Estimates, from a fitted model

# ML-estimated Debye temperature Θ_D [K]; ML-estimated Vickers hardness [GPa]; ML-estimated formation energy [eV/atom]; ML-estimated temperature of fusion [K]; ML-estimated volume per atom [Å^3]
cubic NbRu2Ge (space group Fm-3m, no. 225): 400, 9, -0.50, 2099, 14.4
tetragonal Mn2.66Rh5B1.88Si0.12 (space group P4/mbm, no. 127): 360, 6.4, -0.43, 1682, 12.3
K3Ba2Mg7As7: 280, 3.2, -0.9, 1454, 27
cubic Be13Ir (space group Fm-3c, no. 226): 830, 13, -0.17, 1842, 8.4
TlSb2: 130, 1.4, -0.03, 571, 30
CeCd12Os4: 210, 3.1, 0.05, 1246, 20
Nb10Ir3Ru: 370, 7.6, -0.35, 2269, 16.7
Mo4CP3: 560, 13, -0.53, 2143, 13.3
GdFe6Ge6: 430, 7.8, -0.28, 1412, 14.2
Mg2Co12N7: 480, 10, -0.22, 1404, 9.9
tetragonal SmIn2Li5 (space group I4/mmm, no. 139): 270, 1.8, -0.29, 939, 21
ZrAs1.4Se0.45S0.05: 350, 4.8, -1.1, 1727, 19.5
Ni15Ir2O15: 510, 6.5, -1.2, 1913, 9.5
LuB2Pd2: 290, 9, -0.64, 1738, 13.2
tetragonal EuLi2Ga2 (space group I4/mmm, no. 139): 250, 2.0, -0.42, 952, 21
MnSi2Os3: 360, 12, -0.33, 2028, 13.1
Ni3Al2Si6O18 (space group P6/mcc): 680, 12, -2.8, 1834, 11.3
Zr2.28Cr0.72: 230, 3.5, -0.03, 1535, 20
LuS2Ru: 270, 4.0, -1.4, 1756, 18.7
Bi1.56Pb0.44Pd: 160, 2.2, -0.24, 775, 25
DyBiP3: 250, 3.9, -0.65, 1239, 22
Lu0.4Sc0.6MnSi: 410, 7.9, -0.66, 1734, 16.6
Nb0.97Hf0.03: 270, 1.2, -0.03, 2650, 18.2
orthorhombic AuSi2 (space group Fddd, no. 70): 320, 6.7, -0.03, 1087, 17.8